Machine-learning estimates, not calculations

TeO2(110) (P41212) on Bi2Te3(0001) (R-3m); ML-predicted r2SCAN+rVV10; work per unit area to separate the interface into two free surfaces: 0.2 J/m2
HfSi(001) (Pnma) on Sr2Ru3O10(100) (C2/m); ML-predicted r2SCAN+rVV10; work per unit area to separate the interface into two free surfaces: 3.6 J/m2
Ge(111) (Fd-3m) on ZnSe(111)B (F-43m); ML-predicted r2SCAN+rVV10; work per unit area to separate the interface into two free surfaces: 0.9 J/m2
NbIr(101) (P4/mmm) on Pd3Sn(111) (Pm-3m); ML-predicted r2SCAN+rVV10; work per unit area to separate the interface into two free surfaces: 4 J/m2
P4/mmm CuAu(001) on Im-3m Ra(110); ML-predicted r2SCAN+rVV10; work per unit area to separate the interface into two free surfaces: 2 J/m2
La(111) (Fm-3m) on Sr(10-11) (P63/mmc); ML-predicted r2SCAN+rVV10; work per unit area to separate the interface into two free surfaces: 1.1 J/m2
ZnTe(100) (F-43m) on Sr3Ti2O7(001) (I4/mmm); ML-predicted r2SCAN+rVV10; work per unit area to separate the interface into two free surfaces: 0.6 J/m2
Nb3Ge(110) (Pm-3n) on RbSmS2(10-14) (R-3m); ML-predicted r2SCAN+rVV10 (remark: this method failed a lab check: work of separation); work per unit area to separate the interface into two free surfaces: 1.7 J/m2
Cmcm TiSi2(021) on Fm-3m Pt(100); ML-predicted r2SCAN+rVV10; work per unit area to separate the interface into two free surfaces: 5 J/m2
SnO(001) (P4/nmm) on SrCaSn(001) (Pnma); ML-predicted r2SCAN+rVV10; work per unit area to separate the interface into two free surfaces: 0.5 J/m2
LiPb(11-20) (R-3m) on TiO(201) (C2/m); ML-predicted r2SCAN+rVV10; work per unit area to separate the interface into two free surfaces: 1.5 J/m2
CaZrO3(100) (Pnma) on LaOF(100) (P4/nmm); ML-predicted r2SCAN+rVV10; work per unit area to separate the interface into two free surfaces: 1.1 J/m2
Pm-3m SrMg(111) on Fm-3m Cu(100); ML-predicted r2SCAN+rVV10; work per unit area to separate the interface into two free surfaces: 2 J/m2
Ta2C(01−11)–Ti(0001) interface; ML-predicted r2SCAN+rVV10 (remark: this method has passed no lab check, and failed one on pairs that react); reversible work per unit area to separate the interface into two free surfaces: 4.4 J/m2
YF3(010)–Ag(001) interface; ML-predicted r2SCAN+rVV10 (remark: this method failed a lab check: a work of adhesion's change between two substrates); reversible work per unit area to separate the interface into two free surfaces: 0.4 J/m2
In(101) (I4/mmm) on PtCoO2(11-20) (R-3m); ML-predicted r2SCAN+rVV10; work per unit area to separate the interface into two free surfaces: 2.1 J/m2
Ta2Si(101) (I4/mcm) on Ba2OTe(001) (P4/nmm); ML-predicted r2SCAN+rVV10 (remark: this method failed a lab check: work of separation); work per unit area to separate the interface into two free surfaces: 1 J/m2
Pm-3m TiIr3(110) on P63/mmc Nb2AlC(0001); ML-predicted r2SCAN+rVV10; work per unit area to separate the interface into two free surfaces: 6.2 J/m2
V3Sb(110) (Pm-3n) on Sc2O3(110) (Ia-3); ML-predicted r2SCAN+rVV10 (remark: this method failed a lab check: work of separation); work per unit area to separate the interface into two free surfaces: 2.5 J/m2
CuAl2(110) (I4/mcm) on PdTe(0001) (P63/mmc); ML-predicted r2SCAN+rVV10; work per unit area to separate the interface into two free surfaces: 2.9 J/m2
ScPt3(100) (Pm-3m) on PaAs(100) (Fm-3m); ML-predicted r2SCAN+rVV10; work per unit area to separate the interface into two free surfaces: 3.9 J/m2
K2O(110) (Fm-3m) on SrBi2O4(100) (C2/m); ML-predicted r2SCAN+rVV10; work per unit area to separate the interface into two free surfaces: 0.4 J/m2
Pmn21 WTe2(001) on I4/mmm HfH2(101); ML-predicted r2SCAN+rVV10; work per unit area to separate the interface into two free surfaces: 0.8 J/m2
Zr2InN(0001) (P63/mmc) on BaSnF6(11-20) (R-3); ML-predicted r2SCAN+rVV10 (remark: this method failed a lab check: work of separation); work per unit area to separate the interface into two free surfaces: 3.2 J/m2
Pcca BiGaO3(100) on Cmc21 Si2N2O(110); ML-predicted r2SCAN+rVV10; work per unit area to separate the interface into two free surfaces: 2.5 J/m2
ZrSiO4(100) (I41/amd) on ScAl3C3(0001) (P63/mmc); ML-predicted r2SCAN+rVV10; work per unit area to separate the interface into two free surfaces: 1.8 J/m2
SrGa2Te4(010) (Cccm) on TlInS2(0001) (P63/mmc); ML-predicted r2SCAN+rVV10; work per unit area to separate the interface into two free surfaces: 0.7 J/m2
I4/mcm Ta2B(001) on I4/mmm SnF4(001); ML-predicted r2SCAN+rVV10 (remark: this method failed a lab check: work of separation); work per unit area to separate the interface into two free surfaces: 3.2 J/m2
SrHCl(001) (P4/nmm) on GaAs(110) (F-43m); ML-predicted r2SCAN+rVV10; work per unit area to separate the interface into two free surfaces: 0.2 J/m2
Mn2Au(110) (I4/mmm) on TiSb2(112) (I4/mcm); ML-predicted r2SCAN+rVV10; work per unit area to separate the interface into two free surfaces: 2 J/m2
ScRh3(111) (Pm-3m) on LaRh2(111) (Fd-3m); ML-predicted r2SCAN+rVV10; work per unit area to separate the interface into two free surfaces: 3.6 J/m2
Pt(100) (Fm-3m) on ZrRu(111) (Pm-3m); ML-predicted r2SCAN+rVV10; work per unit area to separate the interface into two free surfaces: 4.9 J/m2